Rough figures, taken from calculations and perturbed at random

At the approximate HSE06 level, a complex of a Zn-on-Ga substitution and an interstitial H atom in AsGa shows an Eb (Zn_Ga⁻¹ + Hᵢ⁺¹ -> (Zn_Ga-Hᵢ)⁰, isolated defects minus complex) of 0.77 eV.